Output of a DFT surrogate for known or invented materials (not calculations)

We ran ML-r2SCAN+rVV10 on Re(0001) on Sr-ended SrMoO3(001) (cubic perovskite structure) (remark: this method failed a lab check) and found that its separation work is 1.38 J/m^2.